Compound & Method & VBM of LiF relative to Bi$_{2}$O$_{2}$Se [eV] \\
\hline
Fm-3m LiF(100) on an I4/mmm Bi$_{2}$O$_{2}$Se(101) substrate, coincidence cell 2 & ML-r2SCAN+rVV10 with HSE06 band edges & -4.74 \\